Surrogate-model predictions

Compound; Space group; Case; Theory; Pair binding energy for (v(O)-Mn(i))⁻ from v(O)⁰ + Mn(i)⁻ (isolated defects minus complex) [eV]
HfO2; Pca21; vacancy of O next to interstitial Mn; surrogate HSE06; 1.04